Surrogate-model predictions

We ran ML-predicted r2SCAN on the P interstitial in charge state +1 in AlN [P63mc] (wurtzite) and found that its migration barrier is 1.34 eV.
When the first-neighbour pair formed by the Hf-on-Sn substitution and one Zn atom in place of a host Sn atom in rutile SnO2 is calculated with surrogate HSE06 (remark: shallow levels aren't counted), the (0/-1) level measured from the valence band maximum is 1 eV.
When Au atom at an interstitial site [+1] in wurtzite BeO is calculated with ML-predicted r2SCAN, the hopping barrier for long-range diffusion is 0.75 eV.
We ran ML-HSE06 on the nearest-neighbour configuration of an extra F atom between lattice sites and the Au-on-C substitution in 4H-SiC (remark: shallow levels aren't counted) and found that its (-1/-2) level measured from the valence band maximum is 2 eV.
When the Li_W substitutional defect adjacent to O at a site normally held by S in tungstenite (WS2) [P63/mmc] is calculated with estimated HSE06, the binding energy of the neutral pair is 0.79 eV.
We ran surrogate HSE06 on the Ca_Hf substitutional defect and Te substituting for O side by side in monoclinic HfO2 [P21/c] and found that its binding energy, neutral complex from neutral partners is 3.45 eV.
When the nearest-neighbour configuration of Li at a site normally held by Zn and Ca at a site normally held by Ga in crystalline InGaZnO4, with Ga and Zn ordered in rows is calculated with ML-HSE06, the neutral-state association energy is 0.47 eV.
We ran ML-r2SCAN on vacancy-mediated Ni diffusion in BAs [F-43m] (zinc-blende, on B's site, paired with a vacancy of B, charge 0) and found that its migration barrier is 3.23 eV.
When the nearest-neighbour configuration of P on the Si sublattice and the F_i defect in hafnon (HfSiO4) is calculated with ML-predicted HSE06 (remark: shallow levels aren't counted), the transition level below conduction band (0/-2) is 1.39 eV.
When Mo on In's site next to Zr on In's site in zinc-blende InP [F-43m] is calculated with ML-predicted HSE06, the charge-conserving binding energy for Mo_In(+2) + Zr_In(+1) → Mo_In–Zr_In(+3) is -0.52 eV.
We ran surrogate HSE06 on a nearest-neighbor pair of a hydrogen atom at an interstitial site and hafnium substituting for magnesium in rock-salt MgO and found that its charge-conserving binding energy for Hf_Mg(0) + H_i(-1) → Hf_Mg–H_i(-1) is 0.78 eV.
When a nearest-neighbor pair of niobium in place of one zirconium atom and substitutional magnesium on the zirconium sublattice in monoclinic ZrO2 [P21/c] is calculated with estimated HSE06, the binding energy at E_F = the conduction band's bottom is -0.3 eV.